Machine-learning estimates, not calculations

fcc Co (111)/cubic Pd<sub>3</sub>Sn (100) interface
functional: ML-estimated r2SCAN+rVV10
work of separation: 3.4 J/m²

L12 ThRh<sub>3</sub> (100)/orthorhombic Sc<sub>2</sub>Te<sub>3</sub> (001) interface
functional: ML-estimated r2SCAN+rVV10
remark: this method failed a lab check: work of separation
work of separation: 2.4 J/m²

hexagonal Zr<sub>5</sub>Ge<sub>3</sub> (0001)/trigonal MgBr<sub>2</sub> (0001) interface
functional: ML-estimated r2SCAN+rVV10
remark: this method failed a lab check: work of separation
work of separation: 0.6 J/m²

monoclinic CuAl (11-2)/orthorhombic FeAl<sub>6</sub> (100) interface
functional: ML-estimated r2SCAN+rVV10
work of separation: 2.7 J/m²

face-centered cubic Ag (110)/rhombohedral Ni<sub>3</sub>Se<sub>2</sub> (01-12) interface
functional: ML-estimated r2SCAN+rVV10
work of separation: 1.1 J/m²

B2 TiTc (110)/trigonal CaCd<sub>2</sub>P<sub>2</sub> (10-11) interface
functional: ML-estimated r2SCAN+rVV10
remark: this method failed a lab check: work of separation
work of separation: 2.6 J/m²

hexagonal MoN (10-10)/cubic SrPd<sub>2</sub> (100) interface
functional: ML-estimated r2SCAN+rVV10
work of separation: 2.6 J/m²

tetragonal CoSn<sub>2</sub> (110)/β′-TaRu (101) interface
functional: ML-estimated r2SCAN+rVV10
work of separation: 3.2 J/m²

Pm-3m TbMg(100) on I4/mmm Ba3In2O6(001)
functional: ML-estimated r2SCAN+rVV10
remark: this method failed a lab check: work of separation
work of separation: 2.7 J/m²

tetragonal Mo<sub>5</sub>Si<sub>3</sub> (110)/orthorhombic CrB (111) interface
functional: ML-estimated r2SCAN+rVV10
work of separation: 4.7 J/m²

orthorhombic BaI<sub>2</sub> (001)/trigonal SrGeTeO<sub>6</sub> (11-20) interface
functional: ML-estimated r2SCAN+rVV10
work of separation: 0.7 J/m²

cubic ScPt<sub>3</sub> (100)/orthorhombic KCuO<sub>2</sub> (010) interface
functional: ML-estimated r2SCAN+rVV10
remark: this method failed a lab check: work of separation
work of separation: 0.5 J/m²

Fm-3m Pt(110) on P-3m1 Sm2O2S(01-11)
functional: ML-estimated r2SCAN+rVV10
remark: this method failed a lab check: work of separation
work of separation: 1.9 J/m²

orthorhombic RuP<sub>2</sub> (101)/stannite Cu<sub>2</sub>CdGeTe<sub>4</sub> (001) interface
functional: ML-estimated r2SCAN+rVV10
work of separation: 1.4 J/m²

hexagonal WN (10-10)/tetragonal SnO<sub>2</sub> (101) interface
functional: ML-estimated r2SCAN+rVV10
remark: this method failed a lab check: work of separation
work of separation: 1.7 J/m²

P-3m1 HfSe2(0001) on Pnma Ca3AsN(100)
functional: ML-estimated r2SCAN+rVV10
work of separation: 0.7 J/m²

I41/amd Sn(110) on Immm CsO(011)
functional: ML-estimated r2SCAN+rVV10
remark: this method failed a lab check: work of separation
work of separation: 0.3 J/m²

monoclinic TaS<sub>3</sub> (10-1)/cubic CsPbBr<sub>3</sub> (110) interface
functional: ML-estimated r2SCAN+rVV10
remark: this method failed a lab check: work of separation
work of separation: 0.2 J/m²

P63/m Nb3S4(10-10) on Fm-3m Rb2PtCl6(110)
functional: ML-estimated r2SCAN+rVV10
remark: this method failed a lab check: work of separation
work of separation: 1.2 J/m²

I41/a CaZnF4(112) on Cmc21 Rb2S3(110)
functional: ML-estimated r2SCAN+rVV10
work of separation: 0.5 J/m²

α-Al (110)/tetragonal W<sub>2</sub>B (211) interface
functional: ML-estimated r2SCAN+rVV10
work of separation: 3.8 J/m²

P4/mmm TiAl(001) on P63/mmc Co(0001)
functional: ML-estimated r2SCAN+rVV10
work of separation: 5.1 J/m²

Pm-3m BaMoO3(100) on R-3m Ca2AsI(10-14)
functional: ML-estimated r2SCAN+rVV10
remark: this method failed a lab check: work of separation
work of separation: 1.1 J/m²

P6222 NbGe2(10-11) on Pnma TlAgTe(100)
functional: ML-estimated r2SCAN+rVV10
remark: this method failed a lab check: work of separation
work of separation: 1 J/m²

B2 YAg (110)/rhombohedral BaTiO<sub>3</sub> (11-20) interface
functional: ML-estimated r2SCAN+rVV10
remark: this method failed a lab check: work of separation
work of separation: 1.8 J/m²

CsCl-type NdZn (100)/SiO<sub>2</sub> (001) [I-42d] interface
functional: ML-estimated r2SCAN+rVV10
remark: this method failed a lab check: work of separation
work of separation: 2.7 J/m²

rhombohedral Ti<sub>5</sub>Al<sub>2</sub>C<sub>3</sub> (0001)/cubic ScAs (100) interface
functional: ML-estimated r2SCAN+rVV10
work of separation: 3.1 J/m²

P-3m1 PtSe2(0001) on R-3m Sb2Te2Se(0001)
functional: ML-estimated r2SCAN+rVV10
remark: this method failed a lab check: work of separation
work of separation: 0.3 J/m²

tetragonal NbAs (101)/hexagonal Sc<sub>5</sub>Ge<sub>3</sub> (10-11) interface
functional: ML-estimated r2SCAN+rVV10
work of separation: 2.2 J/m²

cubic Nb<sub>3</sub>Sn (110)/orthorhombic PbCl<sub>2</sub> (100) interface
functional: ML-estimated r2SCAN+rVV10
remark: this method failed a lab check: work of separation
work of separation: 1.9 J/m²

P-6m2 WC(11-20) on Fddd TiSi2(010)
functional: ML-estimated r2SCAN+rVV10
work of separation: 4.1 J/m²

R-3m Pt3Te4(0001) on I4/m Nb5Se4(100)
functional: ML-estimated r2SCAN+rVV10
work of separation: 0.3 J/m²